Machine-learning estimates, not calculations

At the ML-predicted HSE level, Ge on Ga's site next to a vacancy of Sb in zinc-blende GaSb in F-43m shows an E_bind (Ge_Ga[+] + V_Sb[-] + e⁻ -> (Ge_Ga–V_Sb)[-], energy cost of separating the pair) of 0.87 eV. According to ML-predicted HSE, the chlorine-indium pair (Cl_C–In_C) in 4H-SiC has an E_bind (Cl_C[+] + In_C[-] -> (Cl_C–In_C)[0], energy cost of separating the pair) of 0.84 eV. At the ML-HSE level, the nitrogen-vacancy pair (N_O–V_O) in HfO2 in Pca2_1 shows an E_bind (EF = Ev + Eg/2, energy cost of separating the pair) of 0.77 eV. At the surrogate HSE level, interstitial Cl next to interstitial Li in monoclinic ZrO2 in P21/c shows an E_bind (Cl_i[+] + Li_i[+] -> (Cl_i–Li_i)[2+], energy cost of separating the pair) of 0.1 eV. At the surrogate HSE level, Ag on Ti's site next to Mg on Ti's site in rutile TiO2 in P42/mnm shows an E_bind (Ag_Ti[+] + Mg_Ti[2-] -> (Ag_Ti–Mg_Ti)[-], energy cost of separating the pair) of 0.52 eV. At the estimated HSE level, Re on Si's site next to Y on Ge's site in zinc-blende SiGe in F-43m (an ordered alloy) shows an E_bind (neutral pair from neutral constituents, energy cost of separating the pair) of 1.28 eV. At the estimated HSE level, the magnesium-hydrogen pair (Mg_Ge–H_i) in tetragonal GeO2 shows an E_bind (p-type limit, EF = Ev, energy cost of separating the pair) of 0.55 eV. At the ML-HSE level, the oxygen-lithium pair (O_Se–Li_i) in sphalerite ZnSe shows an E_bind (p-type limit, EF = Ev, energy cost of separating the pair) of 0.16 eV. At the ML-HSE level, the calcium-silicon pair (Ca_Zn–Si_Zn) in wurtzite ZnO shows an E_bind (neutral pair from neutral constituents, energy cost of separating the pair) of 0.14 eV. At the ML-predicted HSE level, the fluorine-tin pair (F_O–Sn_Ti) in tetragonal SrTiO3 shows an E_bind (n-type limit, EF = Ec, energy cost of separating the pair) of -0.14 eV. According to surrogate HSE, the barium-chlorine pair (Ba_Ga–Cl_i) in zinc blende GaAs in F-43m has an E_bind (Ba_Ga[+] + Cl_i[+] -> (Ba_Ga–Cl_i)[2+], energy cost of separating the pair) of 0.41 eV. According to estimated HSE, Mg on Al's site next to interstitial Na in wurtzite AlN in P63mc has an E_bind (EF = Ev + Eg/2, energy cost of separating the pair) of 0.78 eV. According to estimated HSE, the germanium-nitrogen pair (Ge_Al–N_i) in alpha-Al2O3 has an E_bind (Ge_Al[+] + N_i[0] -> (Ge_Al–N_i)[+], energy cost of separating the pair) of 0.12 eV. At the surrogate HSE level, the hafnium-nitrogen pair (Hf_Mo–N_i) in 2H-MoS2 shows an E_bind (Hf_Mo[-] + N_i[+] -> (Hf_Mo–N_i)[0], energy cost of separating the pair) of 1.12 eV. At the surrogate HSE level, the cadmium-vacancy pair (Cd_Ga–V_Ga) in InGaZnO4 in P2/m (chemically ordered alloy) shows an E_bind (Cd_Ga[-] + V_Ga[3-] -> (Cd_Ga–V_Ga)[4-], energy cost of separating the pair) of -1.05 eV. According to ML-HSE, Fe on W's site next to Nb on W's site in 2H-WSe2 in P63/mmc has an E_bind (EF = Ev + Eg/2, energy cost of separating the pair) of -0.07 eV.